Surrogate-model predictions

Calculations on As migration by the interstitial mechanism in C in Fd-3m (diamond-cubic, charge 0) with ML-predicted r²SCAN yield a migration barrier of 4.42 eV.
With ML-r²SCAN, we obtain for diffusion of interstitial H in zinc telluride (1- charge state) a migration barrier of 0.86 eV.
With surrogate r²SCAN, we obtain for diffusion of interstitial As in 3C-silicon carbide (3+ charge state) a migration barrier of 3.3 eV.
Calculations on Al migration by the interstitial mechanism in HfO2 in P21/c (monoclinic, charge +1) with ML-r²SCAN yield a migration barrier of 2.58 eV.